a WGe2/AlN(0001) Schottky junction was studied in ML-DFT (r2SCAN), where its γ_int equals 2.4 J/m2.
a RhSn2/SiGe(001) Schottky junction was studied in ML-DFT (r2SCAN), where its γ_int equals 0.7 J/m2.
Within ML-DFT (r2SCAN), a Ni3B/BeTe(001) Schottky junction is found to have a γ_int of 1.4 J/m2.
Within ML-DFT (r2SCAN), a NbSi2/c-BN(001) Schottky junction is found to have a γ_int of 4.3 J/m2.
a PtBi/β-Ga2O3(001) Schottky junction was studied in ML-DFT (r2SCAN), where its γ_int equals 1.4 J/m2.
Within ML-DFT (r2SCAN), an YIr2/InAs(110) Schottky junction is found to have a γ_int of 0.4 J/m2.
Within ML-DFT (r2SCAN), a TiFe2/Si(111) Schottky junction is found to have a γ_int of 1.4 J/m2.
Ti2Pd3 on InP(001) was studied in ML-DFT (r2SCAN), where its γ_int equals 0.0 J/m2.